ML-r²SCAN predicts that Mn$_9$Fe$_2$NiGe$_6$ in Ama2, #40 has a predicted band gap of 0.0 eV.
ML-r²SCAN+rVV10 predicts that C$_{12}$H$_{14}$KN$_7$S$_3$ in C2/c, #15 has a hole mass of 9 m_e.
ML-HSE06 gives SrTiO$_3$ in Imma, #74 an electronic permittivity of 5.1.
an ML model of a learned potential gives amorphous GeTeS (atomic ratio Ge:Te:S = 18:14:68) a density of 2.9 g/cm³.
ML-r²SCAN with HSE06 band edges gives a ZrNi/6H-SiC (0001) Schottky contact (remark: this method failed a lab check) an electron barrier of 0.9 eV.
ML-r²SCAN+rVV10 gives the (0001) surface of Li2NbTe2 in P-3m1 an ionization potential of 2.7 eV.
ML-r²SCAN predicts that amorphous SiO$_2$/HfO$_2$ with a mixed-oxide dipole layer (75% Tc, 25% V) (remark: a learned potential made the glass; this method failed a lab check; the HfO2 is largely crystalline) has a threshold shift of -0.20 V.
ML-r²SCANh predicts that KGaTa$_4$S$_4$F$_{16}$ in P1, #1 has an electronic permittivity of 2.5.